Surrogate-model predictions

wurtzite ZnO, Se_{O}-P_{Zn} complex by ML-HSE06 => Eb (neutral pair from neutral constituents, positive means attraction) 0.46 eV